NpHf3At4Cl12 (space group P-1) / ML-r2SCAN+rVV10 / hole mass 4.4 m₀
TiGdRbO4 (space group P-42_1m) / ML-DFT-r2SCAN / hole mass 4.7 m₀
Ag2BaGeS4 (space group P2_1/c) / ML-HSE06 with spin-orbit coupling where it matters, averaged at 300 K, over all directions / ⟨m_h*⟩ (HSE06) 0.66 m₀
Ba2LiAl6HgO12 (space group Pca21) / ML-DFT-r2SCAN / hole mass 14.6 m₀
TiCuBi2O6 (space group Pm) / ML-r2SCAN+U / hole mass 3.12 m₀
C22H28Cl2O6 (space group P-1) / ML-r2SCAN+rVV10 / hole mass 9.9 m₀
Na4U3TiN8 (space group C2) / ML-DFT-r2SCAN / hole mass 29.8 m₀
Bi2Sr2S5 (space group P-3m1) / ML-r2SCAN+rVV10 / hole mass 1.04 m₀
NaCa3MoO6 (space group C2/c) / ML-r2SCAN+U / hole mass 9.4 m₀
Ti4GaSbO12 (space group P2/m) / ML-DFT-r2SCAN / hole mass 2.50 m₀
Rb4PbP2Se8 (space group Ibam) / ML-r2SCAN+rVV10 / hole mass 2.62 m₀
NiLi3O3 (space group Pnnm) / ML-r2SCAN+U+rVV10 / hole mass 5.1 m₀
KLiTiZn2Pt2F18 (space group Imm2) / ML-DFT-r2SCAN / hole mass 9.8 m₀
ScAgCs2Br6 (space group C2) / ML-r2SCAN+rVV10 / hole mass 1.61 m₀
Zn3Mn3Na6Ge4O18 (space group P2/m) / ML-r2SCAN+U / hole mass 7.6 m₀
LaSbF8 (space group P2_1/m) / ML-DFT-r2SCAN / hole mass 16.0 m₀
C13H23ClO (space group P2_1) / ML-r2SCAN, averaged at 300 K, over all directions / average effective mass of holes 14.6 m₀
Mo2Fe3CrMn6O18 (space group I-42d) / ML-r2SCAN+U / hole mass 6.7 m₀
Li6PrB3O9 (space group P2_1/c) / ML-DFT-r2SCAN / hole mass 5.1 m₀
CuFeTl2B2O8 (space group Cmc2_1) / ML-r2SCAN+U / hole mass 5.0 m₀
AgKO2 (space group Pmmm) / ML-DFT-r2SCAN / hole mass 1.91 m₀
BaMg3CdTe5 (space group P213) / ML-r2SCAN+rVV10 / hole mass 1.45 m₀
CuBiPbO2S (space group P4/nmm) / ML-DFT-r2SCAN / hole mass 1.37 m₀
CaTiMoP3O12 (space group P4/mmm) / ML-r2SCAN+U / hole mass 6.8 m₀
Mg2SiSe4 (space group I-42m) / ML-r2SCAN+rVV10, without spin-orbit coupling, averaged at 300 K, over all directions / average effective mass of holes 1.56 m₀
C14H13NO6Zn (space group P-1) / ML-r2SCAN+rVV10 / hole mass 11.0 m₀
CsTl3Ge3Se8 (space group P4/nbm) / ML-r2SCAN+rVV10 / hole mass 0.99 m₀
SnTiF6 (space group P2/c) / ML-r2SCAN+rVV10 / hole mass 1.81 m₀
SnHgSr2Se5 (space group Cmc2_1) / ML-r2SCAN+rVV10 / hole mass 1.04 m₀
Sn3Ba3Si2O13 (space group P-62m) / ML-DFT-r2SCAN / hole mass 5.9 m₀
Rb2Cd3I8 (space group C2/m) / ML-r2SCAN+rVV10 / hole mass 2.99 m₀
AuCl5 (space group Cmcm) / ML-r2SCAN+rVV10 / hole mass 1.63 m₀